| compound | symmetry | theory | real part of the dielectric constant at a wavelength of 633 nm |
|---|---|---|---|
| V3Cr3Fe2Co15 | I4/mmm | ML-DFT-r2SCAN | -3 |
| Nb<sub>2</sub>AlC | P6<sub>3</sub>/mmc | ML-DFT-r2SCAN | 5 |